| crystal | space group | theory | result |
|---|---|---|---|
| Al$_2$InGa$_3$As$_6$ | P-4m2 | ML-r2SCAN and r2SCAN+rVV10 | highest polar longitudinal frequency 380 cm-1 |
| BaYAgTe$_3$ | Cmcm | ML-r2SCAN+rVV10 | hydrostatic bulk modulus 40 GPa |